Estimated by a model fitted to DFT

Ti3AlN(100)/cubic ZnS(110) interface by ML-predicted r2SCAN+rVV10 (remark: this method failed a lab check: work of separation) -> work of separation 1.36 J/m²
I4/m Hf5Te4(110) on Fd-3m LuRh2(110) by ML-predicted r2SCAN+rVV10 -> work of separation 2.32 J/m²
Pd3S(001)/CuSe2(101) interface by ML-predicted r2SCAN+rVV10 -> work of separation 1.71 J/m²
Hf(10-10)/MgCl2(0001) interface by ML-predicted r2SCAN+rVV10 (remark: this method failed a lab check: work of separation) -> work of separation 0.5 J/m²
V2AlC(0001)/K(110) interface by ML-predicted r2SCAN+rVV10 -> work of separation 1.13 J/m²
In(101) on IrO2(110) (rutile structure) by ML-predicted r2SCAN+rVV10 (remark: this method has passed no lab check, and failed one on pairs that react) -> work of separation 2.3 J/m²
Si3Ge(110) [diamond structure (100)]/CaGeN2(001) interface by ML-predicted r2SCAN+rVV10 -> work of separation 2.74 J/m²
ZrMo2(110)/YN(100) interface by ML-predicted r2SCAN+rVV10 (remark: this method failed a lab check: work of separation) -> work of separation 2.19 J/m²
Fm-3m Pt(100) on P-3m1 ZrTe2(0001) by ML-predicted r2SCAN+rVV10 -> work of separation 1.58 J/m²
Cmcm TiSi2(010) on C2/m ZnV2O6(001) by ML-predicted r2SCAN+rVV10 (remark: this method failed a lab check: work of separation) -> work of separation 1.99 J/m²
SrCuAs(11-20)/PbSe(111) interface by ML-predicted r2SCAN+rVV10 -> work of separation 1.08 J/m²
TiAl3(101)/GdTaO4(010) interface by ML-predicted r2SCAN+rVV10 (remark: this method failed a lab check: work of separation) -> work of separation 1.57 J/m²
Pm-3m ScPt(110) on Cmcm ZrSi2(001) by ML-predicted r2SCAN+rVV10 -> work of separation 2.49 J/m²
R-3c Zr3O(0001) on P-3m1 MgO2H2(0001) by ML-predicted r2SCAN+rVV10 (remark: this method failed a lab check: work of separation) -> work of separation 0.65 J/m²
Sc(0001) bonded to TiSi2(111) (C54 structure) by ML-predicted r2SCAN+rVV10 (remark: this method has passed no lab check, and failed one on pairs that react) -> work of separation 3.33 J/m²
PdCu3(100)/Na(100) interface by ML-predicted r2SCAN+rVV10 -> work of separation 1.45 J/m²